Surrogate-model predictions for possibly hypothetical materials (not first-principles results).

formula	space group	method	hole eff. mass [m_e]
B11H18O3	P2_1, no. 4	ML-r2SCAN+rVV10	14.5